Rough figures, taken from calculations and perturbed at random.

In the case of Mg in Ni at 600 K, the free energy of segregation to grain boundaries from approximate r2SCAN is about -0.6 eV.
Entry for strontium in aluminum at 500 K: approximate r2SCAN free energy of segregation to grain boundaries = about -1.78 eV.
Estimated free energy of segregation to grain boundaries for barium in aluminum at 450 K (approximate r2SCAN): about -2.77 eV.
For reference, the approximate r2SCAN free energy of segregation to grain boundaries for indium in aluminum at 700 K is about -0.48 eV.
The approximate r2SCAN result for the free energy of segregation to grain boundaries of copper in tantalum at 800 K is about -1.17 eV.
Checked the approximate r2SCAN free energy of segregation to grain boundaries for nickel in titanium at 550 K and got -0.59 eV.
Estimated free energy of segregation to grain boundaries for tellurium in silver at 800 K (approximate r2SCAN): about -0.39 eV.
Using approximate r2SCAN, we find that the free energy of segregation to grain boundaries for ruthenium in silver at 450 K is about 0.0 eV.
